These calculated values have been blurred a little, so none is exact

According to approximate hybrid DFT (HSE06), a nearest-neighbor Si<sub>Al</sub>–O<sub>i</sub> pair in alpha-Al<sub>2</sub>O<sub>3</sub> has a binding energy (neutral pair from neutral constituents, positive means attraction) of 3.78 eV.
According to approximate hybrid DFT (HSE06), a nearest-neighbor Cd<sub>Ga</sub>–F<sub>i</sub> pair in GaN (remark: Cd_Ga–F_i can rearrange into a lower defect; F_i can rearrange into a lower defect) has a binding energy (E<sub>F</sub> = E<sub>v</sub> + E<sub>g</sub>/2, positive means attraction) of -0.02 eV.
According to approximate hybrid DFT (HSE06), a nearest-neighbor O<sub>i</sub>–O<sub>i</sub> pair in 4H-CSi has a binding energy ((O<sub>i</sub>–O<sub>i</sub>)<sup>0</sup> formed from O<sub>i</sub><sup>0</sup> + O<sub>i</sub><sup>0</sup>, positive means attraction) of 1.68 eV.
According to approximate hybrid DFT (HSE06), a nearest-neighbor Ge<sub>Si</sub>–Cu<sub>i</sub> pair in Si has a binding energy (neutral pair from neutral constituents, positive means attraction) of -0.31 eV.